Machine-learning estimates, not calculations

Compound & Functional & Remark & Work of separation [J/m²] \\
\hline
orthorhombic ZrSi(001) on a cubic TaIr$_3$(100) substrate & ML-estimated r2SCAN+rVV10 & - & 4.93 \\
Re(0001) on a MnP-structured PdSi(111) substrate & ML-estimated r2SCAN+rVV10 & this method has passed no lab check, and failed one on pairs that react & 3.85 \\
hexagonal Zn(0001) on an orthorhombic PtSi(100) substrate & ML-estimated r2SCAN+rVV10 & - & 2.02 \\
Al(001) on a rock salt-structured VC(001) substrate & ML-estimated r2SCAN+rVV10 & this method has passed no lab check, and failed one on pairs that react & 1.78 \\
I4/mcm CuAl2(101) on Pm-3m SrTl(110) & ML-estimated r2SCAN+rVV10 & - & 1.72 \\
Im-3m Na(111) on P21/m TaSe3(10-1) & ML-estimated r2SCAN+rVV10 & - & 1.12 \\
cubic NiAl(110) on a rhombohedral NaInSe$_2$(10$\bar{1}$1) substrate & ML-estimated r2SCAN+rVV10 & this method failed a lab check: work of separation & 0.57 \\
trigonal MgO$_2$H$_2$(0001) on an orthorhombic CaSc$_2$O$_4$(100) substrate & ML-estimated r2SCAN+rVV10 & - & 0.86 \\
fcc Ag(100) on a rhombohedral NaYS$_2$(0001) substrate & ML-estimated r2SCAN+rVV10 & this method failed a lab check: work of separation & 0.39 \\
P63/mcm Y5Ge3(0001) on P-3m1 CaMg2Sb2(0001) & ML-estimated r2SCAN+rVV10 & this method failed a lab check: work of separation & 2.03 \\
trigonal Mg$_4$Ta$_2$O$_9$(0001) on a cubic InAs(111)A substrate & ML-estimated r2SCAN+rVV10 & - & 0.66 \\
tetragonal Nb$_5$Se$_4$(110) on a cubic TmAu(100) substrate & ML-estimated r2SCAN+rVV10 & - & 2.08 \\
Pm-3m BaZrO3(110) on P4/nmm AgLaOS(102) & ML-estimated r2SCAN+rVV10 & - & 1.03 \\